Estimated by a model fitted to DFT

3C-SiC [F-43m], P_Si-Pt_C pair by ML-predicted HSE06 => neutral binding energy 1.8 eV
bulk hexagonal BN, Li_i interstitial beside Ta at a B site by ML-predicted HSE06 (remark: shallow levels aren't counted) => energy of the 0/-1 transition above the valence band top 3.83 eV
monoclinic ZrO2, interstitial beryllium beside yttrium at a zirconium site by estimated HSE06 (remark: shallow levels aren't counted) => location of ε(+1/-1) above the valence band edge 4.48 eV
Al [Fm-3m], As migration by the vacancy mechanism, fcc, on Al's site, paired with a vacancy of Al by ML-estimated r2SCAN => migration barrier 1 eV
monoclinic Ga2O3, nearest-neighbour pair of one Cd atom in place of a host Ga atom and Si substituting for O by estimated HSE06 => pair binding energy at total charge +1 1.24 eV
Si-I, interstitial nickel beside an extra, interstitial potassium atom by ML-predicted HSE06 => reaction energy gain for K_i(+1) + Ni_i(0) → K_i–Ni_i(+1) 0.04 eV
tungstenite (WS2) [P63/mmc], selenium atom occupying a sulfur site next to a Zn_W substitution by estimated HSE06 => binding energy for all-neutral constituents 0.19 eV
rock-salt MgO, Nb substituting for Mg paired with Al substituting for Mg at nearest-neighbour distance by ML-HSE06 => binding energy for E_F pinned at the conduction band's bottom 0.46 eV
rutile GeO2 [P42/mnm], Mg_Ge-N_O pair by ML-estimated HSE06 => binding energy (positive if they attract) (Mg_Ge(+1) + N_O(0) → Mg_Ge–N_O(+1)) 2.44 eV
SnO [P4/nmm], interstitial Ta atom, q = +5, tetragonal by ML-estimated r2SCAN => kinetic barrier to long-range diffusion 1.37 eV
bixbyite In2O3, Be in place of one In atom next to Be replacing an In atom by ML-estimated HSE06 => binding energy of the pair in charge state 0 0.96 eV
cubic Y2O3 [Ia-3], complex of a C_Y substitution and substitutional nitrogen on the oxygen sublattice by ML-estimated HSE06 => Fermi-level-dependent binding energy at the conduction band's bottom -0.12 eV
W [Im-3m], Ge hopping via vacancies, bcc, on W's site, paired with a vacancy of W by surrogate r2SCAN => migration energy 2.17 eV
AlAs [F-43m], Be on interstitial sites in the 0 charge state, zinc-blende by surrogate r2SCAN => migration barrier 0.66 eV
zinc-blende GaAs, N_As-Zr_Ga pair by ML-estimated HSE06 => binding energy evaluated at mid-gap 0.27 eV
monoclinic HfO2 [P21/c], Be in place of one Hf atom next to Si replacing a Hf atom by surrogate HSE06 => binding energy in the neutral charge state 1.28 eV